- zinc monoarsenide (ZnAs) (space group P4/mmm): ML-r2SCAN elastic constant (C33) 125 GPa
- SnAl (space group R-3): ML-r2SCAN elastic constant (C33) 93 GPa
- Ti9Si2Al (space group P4/mmm): ML-r2SCAN elastic constant (C33) 185 GPa
- SeCu3 (space group I4/mmm): ML-r2SCAN elastic constant (C33) 96 GPa
- Ba3YZn4 (space group P4/mmm): ML-r2SCAN elastic constant (C33) 51 GPa
- Sc3Ni2MoPt4W2 (space group P3m1): ML-r2SCAN elastic constant (C33) 332 GPa
- La2SbN (space group Pnma): ML-r2SCAN+rVV10 elastic constant (C33) 86 GPa
- Al2Zr3Rh2 (space group C2/m): ML-r2SCAN elastic constant (C33) 201 GPa
- Ta2Ga5Mn (space group P-6m2): ML-r2SCAN elastic constant (C33) 237 GPa
- Ca6Zr10Ga3Sb3N17 (space group I-4m2): ML-r2SCAN elastic constant (C33) 191 GPa
- Cs2Cu3Sb21At38Cl12 (space group R-3): ML-r2SCAN+rVV10 elastic constant (C33) 25 GPa
- Ca9LuAl6Zn6B12 (space group I4/m): ML-r2SCAN elastic constant (C33) 150 GPa